Predictions of a model fitted to DFT for real and hypothetical materials (not first-principles results):

According to ML-r2SCAN+rVV10, amorphous Ag5Si81S14 (remark: a learned potential made the glass) has an energy of formation ΔEf of 0.1 eV/atom.
According to ML-r2SCAN, the (101) surface of TlCoSn2Te5Au4 (I4/mmm) has a specific surface energy of 0.3 J m⁻².
At the ML-HSE06 level, RbBaAs (Pnma) shows an estimated VBM–CBM gap of 1.6 eV.
According to ML-r2SCAN, MgZrSnO4(100) (Pnma) has a specific surface energy of 0.4 J m⁻².
At the ML-r2SCAN level, RuPt7H6 (Fm-3m) shows an estimated VBM–CBM gap of 0.0 eV.
According to ML-r2SCAN+U and HSE06, MnGeSbO6 (P2/m) has a static dielectric constant ε0 of 13.
At the ML-r2SCAN+rVV10 level, TlAgBi2Te4(0001) (R-3m) shows an ionization energy of 4.4 eV.
At the ML-r2SCAN+rVV10 level, Cu(111) on B-ended Mo2B(001) (CuAl2 structure) (remark: this method failed a lab check) shows an ideal work of separation of 3.6 J m⁻².
According to ML-r2SCAN, amorphous hafnium zirconium aluminum oxynitride (Hf0.4Zr0.38Al0.22O1.194N0.464) (remark: a learned potential made the glass) has an εs of 22.
At the ML-r2SCAN+rVV10 level, CuRbPtTl2In4 (P4/nmm) shows a bulk modulus B0 of 35 GPa.
At the ML-r2SCAN level, Sr4PdAu (P4/mmm) shows an estimated VBM–CBM gap of 0.0 eV.
At the ML-r2SCAN level, a-AlScOx (Al:Sc = 61:39) (remark: a learned potential made the glass) shows a per-atom formation energy of -3.3 eV/atom.
According to ML-r2SCAN, Ti3Mo2SiC4(10-11) (P6_3/mmc) has a specific surface energy of 2.3 J m⁻².
At the ML-HSE06 level, Rb24ZnCd3I6Br18Cl8 (P21) shows an estimated VBM–CBM gap of 4.4 eV.
According to ML-r2SCAN, amorphous tantalum aluminum oxynitride (Ta0.54Al0.46O1.862N0.119) (remark: a learned potential made the glass) has a per-atom formation energy of -2.9 eV/atom.
According to ML-r2SCAN, Dy2Pd4CuGe3 (P-4m2) has a bulk modulus B0 of 129 GPa.